Values estimated by a neural network for real and hypothetical materials (not calculations)

We ran ML-HSE06 on ZrRuSeS3 (space group Pm) and found that its predicted band gap is 0.9 eV.
When crystalline MoTc on an amorphous ZrO₂ substrate, with 2 O/nm² at the interface is calculated with ML-r2SCAN (remark: a learned potential made the glass), the unrelaxed work of separation is 2.9 J/m².
When the Sc_Ge–Ge_Sc double antisite in LiScNiGe (space group F4̄3m) (charge: 0) is calculated with ML-r2SCAN, the energy to exchange two nearby atoms is 3.5 eV.
We ran ML-r²SCAN+rVV10 with HSE06 band edges on V(110) on MgGa2O4(001) (spinel structure) and found that its electron barrier is 0.7 eV.
When K₄IrO₆ (space group R3̄c) is calculated with ML-r2SCAN, the predicted band gap is 0.1 eV.
We ran ML-r²SCAN on a learned potential's paths on Se migration by the vacancy mechanism in C2Se (space group I-42d) (path: the easiest) and found that its migration barrier is 1.6 eV.
We ran ML-r²SCAN+rVV10 on MoSeS₃ (space group P2₁) and found that its energy of formation is -0.6 eV/atom.
We ran ML-r2SCAN on BiTaO4 (space group Pnna) and found that its bulk modulus is 102 GPa.
When monolayer GaSe on TiN(100) is calculated with ML-r²SCAN+rVV10, the unrelaxed work of separation is 0.6 J/m².
We ran ML-HSE06 on the (001) facet of Ba₂LaTaO₆ (space group C2/m) (from the bulk band edges) and found that its ionization energy is 3.6 eV.
We ran ML-r²SCAN+rVV10 on BaGa₂Se₄ (space group Fddd) and found that its mean electron mass is 0.5 m_e.
When LiFe₄GaO₈ (space group Cmmm) is calculated with ML-r²SCAN+U, the predicted band gap is 2.0 eV.
When Fd-3m LaMg2(100) on P63/mmc Sr(10-10) is calculated with ML-r²SCAN+rVV10 (remark: this method failed a lab check), the work of separation is 1.2 J/m².
We ran ML-r2SCAN on the (100) facet of Zn₃Mg₂O₅ (space group P2₁) and found that its surface energy is 1.2 J/m2.
When amorphous Ga₀.₅₂Hf₀.₄₈O₁.₇₄ is calculated with ML-r²SCAN with HSE06's shift (remark: a learned potential made the glass; this method failed a lab check), the predicted Tauc gap is 4.8 eV.
We ran ML-r²SCAN+rVV10 on the MoSi₂(110)–single-layer MoSSe (S side down) interface and found that its unrelaxed work of separation is 1.0 J/m².
When Cu2InGaO4 (space group P-3m1) is calculated with ML-r²SCAN+rVV10, the hole mass is 3.1 m_e.
We ran ML-r2SCAN on the (001) facet of Na₂Mo₂O₆·2H₂O (space group Pnma) (from the bulk band edges) and found that its ionization energy is 5.3 eV.
We ran ML-r²SCAN with HSE06 band edges on a P-on-Al antisite defect (PAl) in MgAl₄SiP₆ (space group P4̄2₁m) (remark: further charges may be stable) and found that its transition level above valence band (+1/0) is 1.5 eV.
We ran ML-r2SCAN on BaNa₂Sc₃Cu₂Hg (space group R3m) and found that its shear modulus is 11 GPa.
We ran ML-r²SCAN+rVV10 on amorphous In₀.₇₄Sn₀.₂₁Zr₀.₀₅O₁.₆₃ (remark: a learned potential made the glass) and found that its formation energy is -1.9 eV/atom.
We ran ML-r2SCAN on In4Ag4Sn7Ge (space group P-4m2) and found that its energy of formation is 0.1 eV/atom.
When Sb vacancy in Ga7LuSb8 (space group F-43m) (in the growth that favours it most) is calculated with ML-r²SCAN+rVV10 with HSE06 band edges (remark: further charges may be stable), the formation energy with Fermi level in mid gap is 2.5 eV.
We ran ML-r²SCAN with HSE06 band edges on ErZn12 on AlN(0001) (remark: this method failed a lab check; 4f levels left out) and found that its electron barrier is 2.5 eV.